Surrogate-model predictions

According to estimated HSE06, a Fe–Ta defect pair (FeGa–TaGa) in wurtzite GaN (P6_3mc, #186) (remark: shallow levels aren't counted) has a transition level above valence band (+2/+1) of 1.73 eV.
At the ML-HSE06 level, a Be–Na defect pair (BeAl–NaAl) in alpha-Al2O3 (R-3c, #167) (remark: shallow levels aren't counted) shows a transition level above valence band (-2/-3) of 2.69 eV.
According to estimated HSE06, a Cl–Zn defect pair (ClO–ZnTi) in anatase TiO2 (remark: shallow levels aren't counted) has a transition level above valence band (+3/+1) of 1.02 eV.
According to ML-HSE06, a Cl–Si defect pair (ClAs–SiAs) in cubic BAs (F-43m, #216) (remark: shallow levels aren't counted) has a transition level above valence band (0/-1) of 1.6 eV.
At the ML-estimated HSE06 level, a Be–Ga defect pair (BeW–GaW) in 2H-WSe2 (remark: shallow levels aren't counted) shows a transition level above valence band (0/-1) of 0.32 eV.
According to ML-HSE06, a Ga–N defect pair (GaY–NO) in C-type Y2O3 (remark: shallow levels aren't counted) has a transition level above valence band (-1/-3) of 5.39 eV.
According to ML-predicted HSE06, a C–Na defect pair (C_i–Na_i) in Si2N2O (Cmc2_1, #36) (remark: shallow levels aren't counted) has a transition level above valence band (+2/+1) of 1.32 eV.
According to surrogate HSE06, a vacancy–Na defect pair (V_Zr–Na_i) in HfZrO4 (Pc, #7) (ordered alloy) (remark: shallow levels aren't counted) has a transition level above valence band (0/-1) of 1.45 eV.
According to ML-estimated HSE06, a vacancy–Fe defect pair (V_S–Fe_i) in 2H-WS2 (remark: shallow levels aren't counted) has a transition level above valence band (0/-1) of 1.51 eV.
At the ML-estimated HSE06 level, a B–H defect pair (B_La–H_i) in A-type La2O3 (remark: shallow levels aren't counted) shows a transition level above valence band (+2/+1) of 0.6 eV.
At the surrogate HSE06 level, Zr on Ga's site next to interstitial Cu in zinc-blende GaP (F-43m) (remark: shallow levels aren't counted) shows a transition level above valence band (0/-1) of 2.17 eV.
At the ML-HSE06 level, a Li–Ni defect pair (Li_Al–Ni_i) in wurtzite AlN (remark: shallow levels aren't counted) shows a transition level above valence band (+1/0) of 0.9 eV.